Approximate values from a learned model for materials that may not exist

NTe2O7(210) surface in Pnma; ML-r²SCAN+rVV10; surface formation energy: 0.32 J m⁻²
VCrGe2(211) surface in Amm2; ML-r²SCAN; ΔE_N* (r2SCAN): -0.81 eV
GaHfMo3O8 in P63mc; ML-r²SCAN and HSE06; total (electronic + ionic) dielectric constant: 10.8
solid solution of titanium in tantalum at a temperature of 450 K; ML-r²SCAN; ΔG_seg at grain boundaries: -0.41 eV
MgTaO3 in P-1; ML-r²SCAN; bulk modulus B_0: 175 GPa
zirconium aluminum phosphorus oxide glass (Al/(Zr+Al+P) = 0.21, P/(Zr+Al+P) = 0.05); ML-r²SCAN+rVV10 (remark: a learned potential made the glass); energy of formation from the elements: -3.52 eV atom⁻¹
a-Zr0.7Nb0.3O2.15/InAlAs2; ML-r²SCAN with hybrid band edges (remark: a learned potential made the glass; this method failed a lab check); CBO (Zr0.7Nb0.3O2.15 minus InAlAs2): 0.82 eV
InBr7 in P-1; ML-r²SCAN+rVV10 (remark: without LO-TO splitting); highest-frequency Γ mode without LO–TO splitting: 234 cm^-1
S-Ge-Al glass (17 at.% Ge and 13 at.% Al, balance S); ML-HSE (remark: a learned potential made the glass); predicted bandgap without tail states: 3.00 eV
Te-Sn-Se-As glass (25 at.% Sn, 21 at.% Se and 16 at.% As, balance Te); ML-r²SCAN with HSE06's shift (remark: a learned potential made the glass; this method failed a lab check); predicted Tauc optical gap: 0.55 eV
As3Si13 in P1, V_{As}; ML-HSE (remark: further charges may be stable); transition level ε(0/1+) measured from the VBM: 0.31 eV
LaSF in P63/mmc; ML-r²SCAN (remark: without LO-TO splitting); highest-frequency Γ mode without LO–TO splitting: 348 cm^-1